ML-r2SCAN+rVV10 predicts that the neutral point defect V<sub>Ca</sub> in CaAg<sub>2</sub>Te<sub>2</sub> (calcium silver telluride) in Pnma (Ca-rich conditions) has a unrelaxed formation energy of 4.16 eV.
ML-DFT-r2SCAN gives the neutral point defect V<sub>Se</sub> in Be<sub>5</sub>Se<sub>4</sub>S in R3m (Se-rich conditions) a unrelaxed formation energy of 5.2 eV.
ML-DFT-r2SCAN gives a neutral P vacancy in BaAu2P4 in Fddd (P-rich) a unrelaxed formation energy of 2.52 eV.
ML-DFT-r2SCAN predicts that the neutral point defect V<sub>Se</sub> in Sc<sub>5</sub>SnSe<sub>4</sub> (scandium tin selenide) in I4/m (Se-rich conditions) has a unrelaxed formation energy of 4.26 eV.
ML-DFT-r2SCAN gives the neutral point defect V<sub>O</sub> in ScNO<sub>4</sub> in P3<sub>1</sub>21 (O-rich conditions) a unrelaxed formation energy of 2.34 eV.
ML-DFT-r2SCAN gives the neutral point defect V<sub>N</sub> in HfZrN<sub>2</sub> (hafnium zirconium nitride) in P4/mmm (N-rich conditions) a unrelaxed formation energy of 3.36 eV.
ML-DFT-r2SCAN predicts that the neutral point defect Vac<sub>La</sub> in LaV<sub>3</sub> intermetallic in R-3m (La-rich conditions) has a unrelaxed formation energy of 2.25 eV.
ML-DFT-r2SCAN predicts that the neutral point defect V<sub>Tl</sub> in TlTi<sub>2</sub>TaS<sub>6</sub> (thallium titanium tantalum sulfide) in P-31m (Tl-rich conditions) has a unrelaxed formation energy of 1.07 eV.
ML-DFT-r2SCAN gives the neutral point defect V<sub>Ir</sub> in Zr<sub>3</sub>IrC<sub>4</sub> (zirconium iridium carbide) in Immm (Ir-rich conditions) a unrelaxed formation energy of 3.56 eV.
ML-DFT-r2SCAN predicts that the neutral point defect V<sub>Ta</sub> in TaNbCo intermetallic in Fmmm (Ta-rich conditions) has a unrelaxed formation energy of 3.93 eV.
ML-r2SCAN+rVV10 gives the neutral point defect V<sub>Se</sub> in Bi<sub>2</sub>Se<sub>2</sub>S in R-3m (Se-rich conditions) a unrelaxed formation energy of 2.13 eV.
ML-DFT-r2SCAN gives the neutral point defect V<sub>Ga</sub> in MgGa<sub>2</sub>SnP<sub>4</sub> (magnesium gallium tin phosphide) in I-4 (Ga-rich conditions) a unrelaxed formation energy of 4.65 eV.